# ML estimates for real and hypothetical materials (not simulated directly)

crystal; symmetry; theory; valence-band hole effective mass [m_e]
Ag(O2)F; C2221; ML-r2SCAN meta-GGA; 4.5